ML estimates for known or invented materials (not calculations)

Q: What does ML-r²SCAN+rVV10 with HSE06 band edges give for Sr2ZnN2 (001) (I4/mmm) on top of Ge2Bi2Te5 (0001) (P-3m1)?
A: The valence band offset of Sr2ZnN2 with respect to Ge2Bi2Te5 is 0.41 eV.